Estimates from a network trained on simulations for possibly hypothetical materials (not simulated directly).

At the ML-r2SCAN+rVV10 with HSE06 band edges level, P-3m1 Cs2PtC2(10-10) on R3m BaTiO3(11-20), fit 2 shows a valence-band edge of Cs₂PtC₂ above that of BaTiO₃ of 3.54 eV.
At the ML-r2SCAN+rVV10 with HSE06 band edges level, the tetragonal zirconia (001)/tin dioxide (110) heterojunction, fit 2 shows a valence-band edge of ZrO₂ above that of SnO₂ of -0.30 eV.
According to ML-r2SCAN+rVV10 with HSE06 band edges, the phosphorus (010)/calcium oxide (100) heterojunction has a valence-band edge of P above that of CaO of 0.94 eV.
At the ML-r2SCAN+rVV10 with HSE06 band edges level, the tin monoxide (001)/La₃TaO₇ (110) heterojunction shows a valence-band edge of SnO above that of La₃TaO₇ of 2.06 eV.
According to ML-r2SCAN+rVV10 with HSE06 band edges, the silica (110) [I4̄2d]/barium hexafluorogermanate (101̄0) heterojunction has a valence-band edge of SiO₂ above that of BaGeF₆ of 1.36 eV.
According to ML-r2SCAN+rVV10 with HSE06 band edges, the cesium auride (100)/zinc orthostannate (001) [spinel (100)] heterojunction has a valence-band edge of CsAu above that of Zn₂SnO₄ of 1.63 eV.
According to ML-r2SCAN+rVV10 with HSE06 band edges, Pnnm Bi2O2S(110) on C2/c Ta2O5(110) has a valence-band edge of Bi₂O₂S above that of Ta₂O₅ of 1.51 eV.
At the ML-r2SCAN+rVV10 with HSE06 band edges level, Fm-3m CaO(100) on P42/m PdS(001) shows a valence-band edge of CaO above that of PdS of -0.95 eV.
According to ML-r2SCAN+rVV10 with HSE06 band edges, R-3c IrF3(01-12) on Fm-3m CaTe(100) has a valence-band edge of IrF₃ above that of CaTe of -0.69 eV.
According to ML-r2SCAN+rVV10 with HSE06 band edges, P42/mnm NiF2(101) on P63/mmc K3As(10-10) has a valence-band edge of NiF₂ above that of K₃As of -3.72 eV.
According to ML-r2SCAN+rVV10 with HSE06 band edges, the LiAlSi (110)/silver cobalt oxide (0001) heterojunction has a valence-band edge of LiAlSi above that of AgCoO₂ of 1.43 eV.
According to ML-r2SCAN+rVV10 with HSE06 band edges, the lutetium tantalate (111̄)/lithium antimonide (100) heterojunction has a valence-band edge of LuTaO₄ above that of Li₃Sb of -5.14 eV.
At the ML-r2SCAN+rVV10 with HSE06 band edges level, the hexagonal silicon nitride (112̄0)/Cd₂GeAs₄ (100) heterojunction shows a valence-band edge of Si₃N₄ above that of Cd₂GeAs₄ of -2.05 eV.
According to ML-r2SCAN+rVV10 with HSE06 band edges, the cadmium telluride (100)/germanium (100) heterojunction has a valence-band edge of CdTe above that of Ge of -0.96 eV.
At the ML-r2SCAN+rVV10 with HSE06 band edges level, the magnesium silicide (110)/GST124 (0001) heterojunction shows a valence-band edge of Mg₂Si above that of GeSb₂Te₄ of 0.24 eV.
At the ML-r2SCAN+rVV10 with HSE06 band edges level, the tetragonal hafnium oxide (001)/tantalum(V) nitride (110) heterojunction shows a valence-band edge of HfO₂ above that of Ta₃N₅ of -2.41 eV.
According to ML-r2SCAN+rVV10 with HSE06 band edges, the indium monoselenide (0001) [P6̄m2]/rubidium hexachlorotellurate (111) heterojunction has a valence-band edge of InSe above that of Rb₂TeCl₆ of 1.01 eV.
According to ML-r2SCAN+rVV10 with HSE06 band edges, P63/mmc K3Sb(10-10) on Cmc21 K2Se3(100) has a valence-band edge of K₃Sb above that of K₂Se₃ of 1.05 eV.
According to ML-r2SCAN+rVV10 with HSE06 band edges, the magnesium metavanadate (001)/tungsten diselenide (0001) heterojunction has a valence-band edge of MgV₂O₆ above that of WSe₂ of -2.76 eV.
According to ML-r2SCAN+rVV10 with HSE06 band edges, P4/nmm LaOF(100) on F-43m ZnS(100), fit 2 has a valence-band edge of LaOF above that of ZnS of -1.76 eV.
According to ML-r2SCAN+rVV10 with HSE06 band edges, the strontium hydride bromide (001)/KAgO (101) heterojunction, fit 2 has a valence-band edge of SrHBr above that of KAgO of -2.49 eV.
At the ML-r2SCAN+rVV10 with HSE06 band edges level, Fm-3m BaO(100) on R-3c InF3(11-20) shows a valence-band edge of BaO above that of InF₃ of 5.80 eV.
At the ML-r2SCAN+rVV10 with HSE06 band edges level, the cubic lead titanate (110)/Ca₄Bi₂O (001) heterojunction shows a valence-band edge of PbTiO₃ above that of Ca₄Bi₂O of -2.96 eV.
According to ML-r2SCAN+rVV10 with HSE06 band edges, the sodium bromide (110)/copper indium sulfide (101) heterojunction has a valence-band edge of NaBr above that of CuInS₂ of -2.30 eV.
At the ML-r2SCAN+rVV10 with HSE06 band edges level, Pm-3m CsAu(110) on R-3c Al2O3(01-12), fit 2 shows a valence-band edge of CsAu above that of Al₂O₃ of 3.30 eV.
At the ML-r2SCAN+rVV10 with HSE06 band edges level, the rhombohedral alumina (011̄2)/thulium oxide (110) heterojunction (remark: 4f levels left out) shows a valence-band edge of Al₂O₃ above that of Tm₂O₃ of -0.46 eV.
At the ML-r2SCAN+rVV10 with HSE06 band edges level, the praseodymium oxytelluride (103)/indium phosphide (100) heterojunction, fit 2 (remark: 4f levels left out) shows a valence-band edge of Pr₂O₂Te above that of InP of -0.11 eV.
According to ML-r2SCAN+rVV10 with HSE06 band edges, the indium nitride (112̄0)/indium phosphide (110) heterojunction has a valence-band edge of InN above that of InP of -0.54 eV.
At the ML-r2SCAN+rVV10 with HSE06 band edges level, the copper gallium diselenide (110)/Ba₃P₂O₈ (0001) heterojunction shows a valence-band edge of CuGaSe₂ above that of Ba₃P₂O₈ of 0.41 eV.
At the ML-r2SCAN+rVV10 with HSE06 band edges level, P4/nmm BaHBr(101) on F-43m GaP(111)A, fit 2 shows a valence-band edge of BaHBr above that of GaP of -1.79 eV.
According to ML-r2SCAN+rVV10 with HSE06 band edges, the strontium sulfide (100)/Ca₄Sb₂O (001) heterojunction has a valence-band edge of SrS above that of Ca₄Sb₂O of -2.17 eV.
At the ML-r2SCAN+rVV10 with HSE06 band edges level, F-43m AlAs(110) on F-43m CdTe(100) shows a valence-band edge of AlAs above that of CdTe of -0.29 eV.